Machine-learned estimates follow: all values approximate what the named method would give, and none is a calculation or measurement. Some random noise has been added.

Applied to the CuAu(101)/Cu2O(111) (cuprite type) interface with P at 7.5 atoms per nm² (remark: not checked against measurements), estimated DFT-r2SCAN gives the film-substrate work of separation (including relaxation, with the impurity remaining on the surface where it is more stable) as 1.0 J m-2.
Based on estimated r²SCAN+rVV10, the work of separation for Co(0001) in contact with WO3(001) (monoclinic tungsten trioxide type) across an interface containing Cl at 0.14 monolayer coverage (remark: this method failed a lab check: a work of adhesion's change between two substrates) is estimated at about 0.6 J m-2.
The estimated r²SCAN+rVV10 prediction for the work of separation of the Ag(001)/ZrO2(101) (tetragonal zirconia structure) stack with S at 1.20 monolayer coverage between the layers (remark: this method failed a lab check: a work of adhesion's change between two substrates) is 0.45 J m-2.
In estimated DFT-r2SCAN, the work of separation (relaxed, with the impurity staying on whichever surface gives the lower energy) associated with Mo(110) deposited over 0.38 ML of Cl on ZrO2(001) (tetragonal zirconia structure) (remark: not checked against measurements) is 0.2 J m-2.
The short answer is that the estimated DFT-r2SCAN relaxed adhesion energy (work per area to split the interface, minimized over which surface keeps the impurity) for an interface holding F at a coverage of 0.86 ML between Nb(110) and HfN(110) (rock salt type) (remark: not checked against measurements) is about 0.5 J m-2.
The work of adhesion (energy per area to part the interface into relaxed surfaces, leaving the impurity where the energy is lower) that estimated DFT-r2SCAN assigns to the Nb(110)-on-Mo2C(111) (ζ-Fe2N type) interface carrying 6.1e14 atoms/cm² of C (remark: not checked against measurements) is about 3.4 J m-2.
With estimated DFT-r2SCAN, the relaxed separation energy per unit area for an overlayer of TiN(001) on ZrO2(-111) (baddeleyite structure) with 2.3e14 F atoms per square centimetre at the buried interface (remark: not checked against measurements) is 0.98 J m-2.
Density functional theory with estimated r²SCAN+rVV10 puts the separation energy per unit area (after relaxation, impurity kept on the side that minimizes the energy) for Al(001) in contact with HfSi2(111) (C49 type) across an interface containing an amount of B equivalent to 0.50 ML (remark: this method has passed no lab check, and failed one on pairs that react) at 2.15 J m-2.
Method: estimated r²SCAN+rVV10; property: relaxed work of separation (cost per unit area of detaching the film, with the impurity on the more favourable face); structure: Tl(0001) on NbB(111) (CrB type) with an amount of F equivalent to 3/4 ML between them (remark: this method has passed no lab check, and failed one on pairs that react); value: about 1.1 J m-2.
The estimated DFT-r2SCAN data give the work of separation for the Al(111)-on-Si3N4(10-10) (β-silicon nitride structure) interface carrying P at 0.14 monolayer coverage (remark: not checked against measurements) as 2.18 J m-2.
Note that the estimated r²SCAN+rVV10 relaxed adhesion energy (work per area to split the interface, minimized over which surface keeps the impurity) for the Pt(001)/TiSi2(001) (C54 structure) interface after the addition of an amount of Mn equivalent to 0.53 ML (remark: this method has passed no lab check, and failed one on pairs that react) is 5.16 J m-2.
Note on the Cr(110)/N-terminated TaN(11-21) (ε-TaN structure) junction incorporating 0.33 ML of Si (remark: this method has passed no lab check, and failed one on pairs that react): work of separation after relaxation with estimated r²SCAN+rVV10 is 2.6 J m-2.
The table lists the estimated DFT-r2SCAN work of separation (relaxed separated slabs minus the joined interface, per unit area, with the impurity on its preferred side) for the interface between Ag(111) and B-terminated VB2(0001) (aluminium diboride type) containing 5.6 atoms/nm² of F (remark: not checked against measurements) as 0.7 J m-2.
The estimated r²SCAN+rVV10 data give the relaxed work of separation for the Pt(001)/Li2O(110) (antifluorite type) interface with 7.9 atoms/nm² of H (remark: this method failed a lab check: a work of adhesion's change between two substrates) as 1.3 J m-2.
The estimated DFT-r2SCAN relaxed adhesion energy (work per area to split the interface, minimized over which surface keeps the impurity) for the NiAl(110)/Ti2N(110) (anti-rutile type) junction incorporating H at 1/4 monolayer coverage (remark: not checked against measurements) is 1.5 J m-2.
